Surrogate-model predictions

* P21/c Pd7Se2(001)/I4/mcm Ba3TiS5(001) interface: ML-predicted r2SCAN+rVV10 (remark: this method failed a lab check: work of separation) W_sep 1.24 J m-2
* P4/nmm TaMoN(001)/R32 Ni3Se2(10-11) interface: ML-predicted r2SCAN+rVV10 W_sep 1.48 J m-2
* Fm-3m SrO(100) on Cmcm SnSe(111): ML-predicted r2SCAN+rVV10 W_sep 0.68 J m-2
* Pm-3m CoGa(111)/P63/mmc LaSeF(0001) interface: ML-predicted r2SCAN+rVV10 (remark: this method failed a lab check: work of separation) W_sep 1.16 J m-2
* P6/mmm ScB2(11-20)/F-43m ScPtSb(110) interface: ML-predicted r2SCAN+rVV10 (remark: this method failed a lab check: work of separation) W_sep 2.61 J m-2
* Imm2 Cu2SnTe3(010) on I4/mmm WSi2(001): ML-predicted r2SCAN+rVV10 W_sep 1.09 J m-2
* I4/mcm Cr5B3(001) on P63/mcm Zr5Al3C(10-10): ML-predicted r2SCAN+rVV10 W_sep 4.65 J m-2
* P4/mmm CuAu(110)/P6/mmm YSi2(10-11) interface: ML-predicted r2SCAN+rVV10 W_sep 2.46 J m-2